According to ML-r2SCAN meta-GGA, HfY2C (R-3m) has an interband ε2 (0.75 eV) of 29.7. At the ML-r2SCAN meta-GGA level, Ba₆Sr₁₂Mg₇Ga₃Ir₃ (P4/mmm, no. 123) shows an interband ε2 (0.75 eV) of 38.0. At the ML-r2SCAN meta-GGA level, Th₅Pd₂Ga (I4/mcm, no. 140) shows an interband ε2 (0.75 eV) of 93. According to ML-r2SCAN meta-GGA, Sr₂MgAgO₆ (I4/m, no. 87) has an interband ε2 (0.75 eV) of 6.0. At the ML-r2SCAN meta-GGA level, Zr₄MoZn₃ (P4/mmm, no. 123) shows an interband ε2 (0.75 eV) of 40.1. According to ML-r2SCAN meta-GGA, HfZr2Nb6Sn3 (Pmmn) has an interband ε2 (0.75 eV) of 54. According to ML-r2SCAN meta-GGA, Zn₄Ti (I4/mmm, no. 139) has an interband ε2 (0.75 eV) of 37.3. According to ML-r2SCAN meta-GGA, Sc₂RhPd (Pmc2₁, no. 26) has an interband ε2 (0.75 eV) of 45.8.